Rough figures, taken from calculations and perturbed at random

monoclinic ZrO2, substitutional carbon on the oxygen sublattice next to substitutional lanthanum on the zirconium sublattice by approximate HSE06 → ε(+3/0) above the valence band maximum 2.7 eV
alpha-Al2O3 (R-3c), Zr occupying one Al site as a nearest neighbour of a single N atom replacing O by approximate HSE06 → +2/+1 charge-state transition energy above the VBM 1.58 eV
HfZrO4 (Pc), Ta_Hf substitutional defect as a nearest neighbour of the Al_Zr substitutional defect, an ordered alloy by approximate HSE06 (remark: the host may rearrange around Al_Zr–Ta_Hf(+2); the host may rearrange around Al_Zr(+1)) → binding energy with the Fermi level at the host's own trapped hole's level -0.11 eV
La2O3, +2 state of W atom at an interstitial site, hexagonal by approximate r2SCAN → long-range migration barrier (within the (0 0 1) plane) 2.42 eV
diamond cubic Si (Fd-3m), complex of one B atom in place of a host Si atom and substitutional Pt on the Si site at nearest-neighbour separation by approximate HSE06 → neutral binding energy 0.94 eV
4H-SiC, single Ge atom replacing Si next to a vacancy left by a missing C atom by approximate HSE06 → 0/-1 level relative to the VBM 3.02 eV
baddeleyite-type HfO2, nearest-neighbor pair of substitutional Sr on the Hf sublattice and a Sc atom occupying a Hf site by approximate HSE06 (remark: the host may rearrange around Sc_Hf–Sr_Hf(-1); the host may rearrange around Sr_Hf(0)) → binding energy for Sc_Hf(-1) + Sr_Hf(0) → Sc_Hf–Sr_Hf(-1) 0.88 eV
bulk 2H-WSe2, 0 state of O on interstitial sites by approximate HSE06 → activation energy for migration (within the (0 0 1) plane) 1.96 eV
β-Si3N4, B on Si's site next to P on Si's site by approximate HSE06 (remark: some electrons of B_Si–P_Si(-4) may be the host's own; B_Si–P_Si(-4) may not be converged; some electrons of P_Si(-3) may be the host's own) → energy released by the reaction B_Si(-1) + P_Si(-3) → B_Si–P_Si(-4) -1.51 eV
bixbyite In2O3, Be substituting for In by approximate HSE06 → 0/-1 charge-state transition energy above the VBM 1.18 eV
beta-Ga2O3 (C2/m), In on Ga's site next to a vacancy of Ga by approximate HSE06 (remark: In_Ga–v_Ga can rearrange into a lower defect; v_Ga can rearrange into a lower defect) → neutral complex dissociation energy 0.47 eV
garnet Y3Al5O12, interstitial Mo in the +2 charge state, unpaired electrons: 2 by approximate r2SCAN → energy barrier for diffusion (excluding formation) (in all three dimensions) 0.85 eV
alpha-quartz SiO2 (P3221), C on Si's site next to Sn on Si's site by approximate HSE06 (remark: the host may rearrange around C_Si–Sn_Si(-1); the host may rearrange around C_Si–Sn_Si(-2)) → ε(-1/-2) − E_V 6.17 eV
zinc-blende GaAs, Be in interstitial configuration carrying total charge +2 by approximate r2SCAN → migration barrier (in all three dimensions) 0.38 eV
fcc Ni, Pt_Ni–V_Ni complex by approximate r2SCAN → activation energy for migration (in all three dimensions) 1.36 eV
MgO (Fm-3m), interstitial Ge diffusion, rock-salt, charge 0 by approximate r2SCAN → migration enthalpy (within the (1 1 1) plane) 0.55 eV
wurtzite GaN (P63mc), Al on Ga's site next to a vacancy of Ga by approximate HSE06 → binding energy (positive if they attract) (Fermi level at the valence band's top) 0.04 eV
BAs, Au interstitial [-1], zinc-blende by approximate r2SCAN → migration energy (within the (1 1 -1) plane) 1.61 eV
rutile TiO2, vacancy of O next to a vacancy of Ti by approximate HSE06 (remark: sensitive to the host's soft mode; the host may rearrange around v_O–v_Ti(+2); a lower state of v_O–v_Ti(+2) may be missing; the host may rearrange around v_O–v_Ti(+1)) → +2/+1 charge-state transition energy above the VBM 0.76 eV
rhombohedral perovskite LaAlO3, Sr_La substitutional defect as a nearest neighbour of substitutional N on the O site by approximate HSE06 → -1/-2 thermodynamic level below the CBM 3.13 eV
wurtzite ZnO (P63mc), N occupying one O site and the V_Zn defect side by side by approximate HSE06 (remark: N_O–v_Zn(+3) can rearrange into a lower defect; N_O–v_Zn can rearrange into a lower defect) → transition level above valence band (+3/+1) 1.4 eV
orthorhombic Si2N2O, nearest-neighbour pair of substitutional F on the O site and a single O atom replacing N by approximate HSE06 → charge-conserving binding energy for F_O(+1) + O_N(+1) → F_O–O_N(+2) -0.44 eV
Ge-I, nearest-neighbour pair of a single N atom replacing Ge and a vacancy on the Ge sublattice by approximate HSE06 → binding energy (positive if they attract) (between neutral defects) 1.64 eV
rutile GeO2 (P42/mnm), As_Ge-Sb_Ge pair by approximate HSE06 → transition level above valence band (+2/0) 3.28 eV